Machine-learning estimates, not calculations

{"compound": "Nb2C(201) on NiAs(10-10)", "method": "ML-estimated r2SCAN+rVV10", "ideal work of separation (W_sep) [J/m^2]": 2.91}
{"compound": "Y3Ge5(001) on PtSb(10-10)", "method": "ML-estimated r2SCAN+rVV10", "ideal work of separation (W_sep) [J/m^2]": 1.53}
{"compound": "P-6m2 ZrTe(10-10) on Fm-3m HoS(100)", "method": "ML-estimated r2SCAN+rVV10", "ideal work of separation (W_sep) [J/m^2]": 1}
{"compound": "Ta5Ge3(110) on MgPdF6(01-12)", "method": "ML-estimated r2SCAN+rVV10", "remark": "this method failed a lab check: work of separation", "ideal work of separation (W_sep) [J/m^2]": 4.81}